At the ML-r²SCANh level, CaMoO4 [I41/a, No. 88] shows a static dielectric constant κ of 11.
According to ML-r2SCAN, Rb2ZnTe2 [P42/mcm, No. 132] has a static dielectric constant κ of 8.
At the ML-r2SCAN level, Na4Ga3Si3O12Cl [P-43n] shows a static dielectric constant κ of 4.9.
At the ML-r²SCAN and r²SCAN+rVV10 level, MgVS2 [R-3m, No. 166] shows a static dielectric constant κ of 12.